La3P2Cl (010) in Immm by ML-r2SCAN -> work function 2.31 eV
SrAg6Ga4 (11-24) in P-6m2 by ML-r2SCAN -> work function 3.88 eV
AlVO4 (100) in I4_1/amd, from the bulk band edges by ML-HSE06 -> ionization potential 9.28 eV
palladium ditelluride/1L-GeS contact by ML-r2SCAN+rVV10 -> unrelaxed work of separation 0.34 J/m²
KAlC7N8 in P4_1 by ML-r2SCAN -> electronic permittivity 2.29
amorphous antimony-tellurium (23 at.% Sb and 77 at.% Te) by ML-r2SCAN+rVV10 (remark: a learned potential made the glass) -> formation energy 0.05 eV/atom
Ba6Bi6O17 in Immm by ML-r2SCAN -> plasma frequency 2.04 eV
crystalline MoAlN2 in contact with a-SiO2 by ML-r2SCAN (remark: a learned potential made the glass; this method failed a lab check) -> effective work function 3.42 eV
AgRhSe2 in P6_3/mmc, Rh monovacancy (V(Rh)) by ML-HSE06 (remark: further charges may be stable) -> transition level above valence band (0/-1) 0.62 eV
amorphous strontium-carbon-nitrogen (65 at.% Sr, 32 at.% C and 3 at.% N, 2.197 g/cm3) by ML-r2SCAN+rVV10 (remark: a learned potential made the glass) -> Young's modulus 29.2 GPa
SrAg2ZrF8 in Pmmm by ML-r2SCANh -> static dielectric constant 10.0
cesium lead chloride (100) [Pm-3m]/Ca4As2O(001) [I4/mmm] interface by ML-r2SCAN+rVV10 (remark: this method failed a lab check) -> work of separation 0.82 J/m²